Values estimated by a neural network for materials that may not exist

Sr2AuTaO6 (space group P2_1/c) by ML-r²SCAN => mean lattice thermal conductivity with one isotope of each element at 300 K by the Boltzmann equation in r2SCAN 3.6 W/(m K)
MgZnSn2As4 (space group I-4), 300 K by ML-r²SCAN+rVV10 => isotopically pure lattice thermal conductivity 12.9 W/(m K)
Cs2Ba3CaSnTe3 (space group P-1), temperature: 300 by ML-r²SCAN => mean lattice thermal conductivity with one isotope of each element at 300 K by the Boltzmann equation in r2SCAN 0.52 W/(m K)
CuMgGaTe3 (space group C222_1), temperature: 300 by ML-r²SCAN+rVV10 => mean lattice thermal conductivity with one isotope of each element at 300 K by the Boltzmann equation in r2SCAN 8.0 W/(m K)
AgGaGe2O6 (space group C2/c), 300 K by ML-r²SCAN => isotopically pure lattice thermal conductivity 1.43 W/(m K)
YGaTe3 (space group Cmc2_1) by ML-r²SCAN+rVV10 => mean lattice thermal conductivity with one isotope of each element at 300 K by the Boltzmann equation in r2SCAN 2.76 W/(m K)
CdVO3 (space group Pnma), 300 K by ML-r²SCAN+U => isotopically pure lattice thermal conductivity 3.3 W/(m K)
PdPS (palladium phosphide sulfide) (space group Pbcn), 300 K by ML-r²SCAN+rVV10 => isotopically pure lattice thermal conductivity 24.8 W/(m K)
ScNbO3 (space group Pbca), 300 K by ML-r²SCAN => isotopically pure lattice thermal conductivity 15.3 W/(m K)
Y2InSe3F3 (space group P-3m1), at 300 K by ML-r²SCAN => isotopically pure lattice thermal conductivity 3.3 W/(m K)
Ba2MgB6O12 (space group R-3), 300 K by ML-r²SCAN => isotopically pure lattice thermal conductivity 3.08 W/(m K)
NdCrS3 (space group Pnma), 300 K by ML-r²SCAN => isotopically pure lattice thermal conductivity 5.0 W/(m K)
CsAs3Se8 (space group P-3) by ML-r²SCAN => mean lattice thermal conductivity with one isotope of each element at 300 K by the Boltzmann equation in r2SCAN 0.37 W/(m K)
Ca2Y2O5 (space group I4/mmm), at 300 K by ML-r²SCAN => isotopically pure lattice thermal conductivity 5.1 W/(m K)
Mg5Cd2Se4S3 (space group Imm2), temperature: 300 by ML-r²SCAN+rVV10 => mean lattice thermal conductivity with one isotope of each element at 300 K by the Boltzmann equation in r2SCAN 7.2 W/(m K)
TmAsO4 (space group I4_1/a) by ML-r²SCAN => mean lattice thermal conductivity with one isotope of each element at 300 K by the Boltzmann equation in r2SCAN 10.3 W/(m K)